{"compound": "Ga21 Sb8 Se45 Te1 (0001)", "space_group": "R3̄m, #166", "method": "ML-r²SCAN+rVV10", "work function [eV]": 5.5}
{"compound": "TiZrNiGe2", "space_group": "P-4", "method": "ML-DFT-HSE06", "predicted band gap [eV]": 0.0}
{"compound": "Li-Ni-Mn compound Li₄NiMn₂", "space_group": "R3̄m, #166", "method": "ML-r²SCAN, quasi-harmonic to first order", "mean linear thermal expansion at 300 K by r2SCAN [10⁻⁶/K]": 27}
{"compound": "B2 Be2 O5 (11̄0)", "space_group": "P1̄, #2", "system": "from the bulk band edges", "method": "ML-DFT-HSE06", "ionization potential [eV]": 8.6}
{"compound": "Al0.5Ga0.5N/In0.25Al0.125Ga0.625N on GaN(0001)", "method": "ML-HSE06 + spin-orbit coupling", "remark": "this method failed a lab check", "electron barrier from the first layer into the second [eV]": -1.1}
{"compound": "HfMo₂–zinc oxide (101̄0) interface", "method": "ML-r²SCAN with HSE06 band edges", "remark": "this method failed a lab check", "electron barrier [eV]": -0.2}
{"compound": "hafnium disilicide–germanium(111) interface", "method": "ML-DFT-r2SCAN", "interface energy [J/m²]": 0.7}
{"compound": "R-3m KPrO2(10-14) on F-43m ZnSe(110)", "method": "ML-r²SCAN+rVV10 with HSE06 band edges", "remark": "4f levels left out", "valence offset (film less substrate) [eV]": -0.6}
{"compound": "Ac3AsSe3", "space_group": "R3c", "system": "(01-12) surface, from the bulk band edges", "method": "ML-DFT-r2SCAN", "ionization potential [eV]": 4.3}
{"compound": "As11 Be2 In3 P4", "space_group": "Cm, #8", "method": "ML-DFT-r2SCAN", "electronic permittivity by r2SCAN": 12}
{"compound": "interface of sodium tantalate with lead hafnate, (001) orientation, at the in-plane lattice constant of LSAT", "method": "an ML model of a dielectric-dependent hybrid + spin-orbit coupling", "remark": "this method failed a lab check", "electron barrier from the first layer into the second [eV]": -0.2}
{"compound": "magnesium palladium tungsten oxide MgPdWO₆", "space_group": "P312, #149", "method": "ML-DFT-r2SCAN", "electronic permittivity by r2SCAN": 6.2}
{"compound": "NbVPd2", "space_group": "P4/mmm", "system": "(312) surface", "method": "ML-DFT-r2SCAN", "work function [eV]": 4.2}
{"compound": "Ca-Ir-Ga-Al compound Ca₂Ir₂GaAl", "space_group": "Ibam, #72", "method": "ML-DFT-r2SCAN", "predicted band gap [eV]": 0.0}
{"compound": "rubidium copper gold oxide Rb₇CuAu₄O₂", "space_group": "P2₁/c, #14", "method": "ML-PBEsol+U", "remark": "without LO-TO splitting", "highest zone-center phonon frequency [cm⁻¹]": 556}
{"compound": "H6 Mn1 O6 Ra2", "space_group": "P2₁/c, #14", "method": "ML-r²SCAN+U+rVV10", "mean hole mass [mₑ]": 18}
{"compound": "Ta₃Sn on an a-ZrO₂ substrate", "method": "ML-DFT-r2SCAN", "remark": "a learned potential made the glass; this method failed a lab check", "effective work function [eV]": 4.1}
{"compound": "Sr0.5Ca0.5TiO3/K0.5Na0.5NbO3 on SrSnO3(001)", "method": "an ML model of a dielectric-dependent hybrid + spin-orbit coupling", "remark": "this method failed a lab check", "hole barrier from the first layer into the second [eV]": 0.1}
{"compound": "Y2PaInSn4Pd10", "space_group": "Immm", "method": "ML-DFT-r2SCAN", "predicted band gap [eV]": 0.0}
{"compound": "P-3m1 AgScSe2(10-10) on I4/mmm La2O2Te(103), fit 2", "method": "ML-r²SCAN+rVV10 with HSE06 band edges", "valence offset (film less substrate) [eV]": 0.0}
{"compound": "a-Ga₀.₂₈Te₀.₄₄Se₀.₂₈", "method": "ML-r²SCAN+rVV10", "remark": "a learned potential made the glass", "formation energy [eV/atom]": -0.3}
{"compound": "AlAs0.1875P0.8125/ZnS0.125Se0.875 on GaAs(001)", "method": "ML-HSE06 + spin-orbit coupling", "remark": "this method failed a lab check", "hole barrier from the first layer into the second [eV]": 0.2}
{"compound": "Sr-Bi compound SrBi₄", "space_group": "C2/m, #12", "method": "ML-r²SCAN+rVV10", "shear modulus [GPa]": 10}
{"compound": "K(O2)4F6", "space_group": "P-1", "method": "ML-r²SCAN+rVV10", "predicted band gap [eV]": 0.7}